{"compound": "MgCdSi2P4", "space_group": "I-4", "system": "H_i", "method": "an ML model of the study of a defect (r²SCAN, against HSE06's band edges)", "remark": "further charges may be stable", "formation energy of the defect with the Fermi level at mid-gap, under growth conditions that favour it [eV]": 1.37}
{"compound": "Ag2MgSiS4", "space_group": "I-42m", "system": "Cu on Ag's site", "method": "an ML model of the study of a defect (r²SCAN, against HSE06's band edges, with one trapped carrier's self-interaction removed)", "remark": "further charges may be stable", "formation energy of the defect with the Fermi level at mid-gap, under growth conditions that favour it [eV]": 0.10}
{"compound": "SiC", "space_group": "P63mc", "system": "S_Si", "method": "an ML model of the study of a defect (r²SCAN, against HSE06's band edges)", "remark": "further charges may be stable", "formation energy of the defect with the Fermi level at mid-gap, under growth conditions that favour it [eV]": 4.78}
{"compound": "Bi12SnO20", "space_group": "I23", "system": "Cu_i", "method": "an ML model of the study of a defect (r²SCAN, against HSE06's band edges)", "remark": "further charges may be stable", "formation energy of the defect with the Fermi level at mid-gap, under growth conditions that favour it [eV]": 1.21}
{"compound": "Ag2GeSe2S", "space_group": "Cmc21", "system": "interstitial Zn", "method": "an ML model of the study of a defect (r²SCAN+rVV10, against HSE06's band edges)", "remark": "further charges may be stable", "formation energy of the defect with the Fermi level at mid-gap, under growth conditions that favour it [eV]": 1.71}
{"compound": "LaAl3C3", "space_group": "P63/mmc", "system": "Al on La's site, in the growth that favours it most", "method": "ML-r²SCAN with HSE06 band edges", "remark": "further charges may be stable", "defect formation energy at mid-gap [eV]": 1.92}
{"compound": "BeGeP2", "space_group": "I-42d", "system": "Ge vacancy, in the growth that favours it most", "method": "ML-r²SCAN with HSE06 band edges", "remark": "further charges may be stable", "defect formation energy at mid-gap [eV]": 2.24}
{"compound": "PtTeS4", "space_group": "C2/m", "system": "S_i, Δμ at the growth limit of lowest defect ΔHf", "method": "ML-r²SCAN+rVV10 with HSE06 band edges", "remark": "further charges may be stable", "defect formation energy at mid-gap [eV]": 0.93}
{"compound": "ZnInGaO4", "space_group": "R3m", "system": "F_O, Δμ at the growth limit of lowest defect ΔHf", "method": "ML-r²SCAN with HSE06 band edges", "remark": "further charges may be stable", "defect formation energy at mid-gap [eV]": -1.14}
{"compound": "MgTm2O4", "space_group": "P-6", "system": "H_i", "method": "an ML model of the study of a defect (r²SCAN, against HSE06's band edges)", "remark": "further charges may be stable", "formation energy of the defect with the Fermi level at mid-gap, under growth conditions that favour it [eV]": 0.59}
{"compound": "Ca3WO5Cl2", "space_group": "Pnma", "system": "W on Ca's site, in the growth that favours it most", "method": "ML-r²SCAN with HSE06 band edges", "remark": "further charges may be stable", "defect formation energy at mid-gap [eV]": 1.34}
{"compound": "Ba3GePb3O7", "space_group": "Pnma", "system": "C_Ge, Δμ at the growth limit of lowest defect ΔHf", "method": "ML-r²SCAN+rVV10 with HSE06 band edges", "remark": "further charges may be stable", "defect formation energy at mid-gap [eV]": 1.31}